Estimated by a model fitted to DFT

formula; symmetry; system; method; remark; result
cubic BAs; F-43m; interstitial Fe next to interstitial H; surrogate HSE06; shallow levels aren't counted; acceptor level (0/1-) above Ev 1.61 eV
monoclinic ZrO2; P21/c; Se on O's site next to interstitial O; ML-predicted HSE06; shallow levels aren't counted; transition level (0/2-) above Ev 2.79 eV
h-BN; P63/mmc; Al on B's site next to Ti on B's site; ML-HSE06; -; pairing energy (positive if bound) for EF at the VBM 0.29 eV
3C-SiC; -; N(C)–Bi(C); ML-estimated HSE06; -; pairing energy (positive if bound) for Bi(C)[1+] + N(C)[1+] ⇌ (Bi(C)-N(C))[2+] -0.17 eV
2H-WS2; P63/mmc; K on W's site next to interstitial S; ML-HSE06; -; pairing energy (positive if bound) for EF at midgap 1.01 eV
o-HfO2; Pca2_1; Ni(i)–W(Hf); estimated HSE06; -; pairing energy (positive if bound) for W(Hf)[4-] + Ni(i)[2-] ⇌ (W(Hf)-Ni(i))[6-] 0.6 eV
anatase TiO2; I4_1/amd; interstitial Si (Si(i)) diffusion, q=+2; ML-estimated r2SCAN; -; migration barrier 1.21 eV
monoclinic ordered Hf0.5Zr0.5O2; Pc; Y(Zr)–In(Zr), compositionally ordered alloy; estimated HSE06; -; pairing energy (positive if bound) for In(Zr)[1-] + Y(Zr)[1-] ⇌ (In(Zr)-Y(Zr))[2-] -0.14 eV
cubic CaF2; Fm-3m; Sr(Ca)–Sr(Ca); ML-HSE06; shallow levels aren't counted; donor level (1+/0) above Ev 0.81 eV
beta-Ga2O3; -; V(O)–Na(Ga); ML-predicted HSE06; shallow levels aren't counted; double donor level (2+/1+) above Ev 0.5 eV
cubic Y2O3; Ia-3; Be(Y)–Be(Y); ML-estimated HSE06; -; pairing energy (positive if bound) for Be(Y)[0] + Be(Y)[1+] ⇌ (Be(Y)-Be(Y))[1+] 1.56 eV
wurtzite BeO; P63mc; Na on Be's site next to P on Be's site; ML-predicted HSE06; shallow levels aren't counted; transition level (2-/4-) below Ec 0.73 eV
rhombohedral TaLiO3; R3c; interstitial Ba (Ba(i)) diffusion, q=+2; ML-predicted r2SCAN; -; migration barrier 2.3 eV
SnO2; P42/mnm; Si migration by the interstitial mechanism, rutile, charge +2; ML-estimated r2SCAN; -; migration barrier 1.34 eV
c-Si; -; defect pair of substitutional vanadium and substitutional Pd; ML-estimated HSE06; shallow levels aren't counted; acceptor level (0/1-) above Ev 0.79 eV
zinc-blende GaAs; F-43m; interstitial Cr (Cr(i)) diffusion, q=+2; surrogate r2SCAN; -; migration barrier 0.69 eV
Ge; Fd-3m; Ta migration by the interstitial mechanism, diamond-cubic, charge 0; ML-estimated r2SCAN; -; migration barrier 1.79 eV
alpha-quartz SiO2; P3221; Ag on Si's site next to B on Si's site; ML-predicted HSE06; -; pairing energy (positive if bound) for Ag(Si)[1-] + B(Si)[0] ⇌ (Ag(Si)-B(Si))[1-] 1.78 eV
corundum (Al2O3); -; Fe(Al)–Al(O); surrogate HSE06; shallow levels aren't counted; triple donor level (3+/2+) above Ev 2.8 eV
ZB InP; -; Se(P)–Ga(P); estimated HSE06; -; pairing energy (positive if bound) for EF at the CBM 0.53 eV
zincite (ZnO); -; Mo(Zn)–F(O); ML-estimated HSE06; -; pairing energy (positive if bound) for F(O)[1+] + Mo(Zn)[3+] ⇌ (F(O)-Mo(Zn))[4+] -1.65 eV
alpha-quartz GeO2; P3121; Y on Ge's site next to interstitial C; estimated HSE06; -; pairing energy (positive if bound) for neutral defects 3.34 eV
tetragonal TiSrO3; I4/mcm; Re(Ti)–Al(Sr); ML-estimated HSE06; shallow levels aren't counted; donor level (1+/0) above Ev 3.25 eV
zircon (ZrSiO4); -; Te(O)–Cl(O); estimated HSE06; shallow levels aren't counted; triple donor level (3+/2+) above Ev 1.49 eV
β-Si3N4; P6_3/m; Zr(Si)–Ta(Si); ML-predicted HSE06; -; pairing energy (positive if bound) for neutral defects 0.64 eV
diamond-cubic C; Fd-3m; interstitial Zn (Zn(i)) diffusion, q=+2; surrogate r2SCAN; -; migration barrier 0.88 eV
alpha-GaN; -; La(Ga)–Be(Ga); ML-predicted HSE06; -; pairing energy (positive if bound) for Be(Ga)[0] + La(Ga)[1+] ⇌ (Be(Ga)-La(Ga))[1+] 1.04 eV
zinc-blende CdTe; F-43m; Cd-vacancy-assisted migration of Cd-site C, q=0; ML-predicted r2SCAN; -; migration barrier 2.25 eV
hexagonal La2O3; P-3m1; Li(La)–C(O); surrogate HSE06; shallow levels aren't counted; triple acceptor level (2-/3-) above Ev 3.72 eV
α-SnO; P4/nmm; Cr(i)–Cr(i); ML-predicted HSE06; shallow levels aren't counted; double donor level (2+/1+) above Ev 0.55 eV
CuAu-type In0.5Ga0.5As; -; W(In)–Sn(Ga), compositionally ordered alloy; ML-predicted HSE06; -; pairing energy (positive if bound) for Sn(Ga)[1+] + W(In)[1+] ⇌ (Sn(Ga)-W(In))[2+] -0.17 eV
2H-WSe2; P63/mmc; interstitial vanadium (V, which isn't a vacancy) next to interstitial vanadium (V, which isn't a vacancy); ML-HSE06; -; pairing energy (positive if bound) for EF at midgap 0.06 eV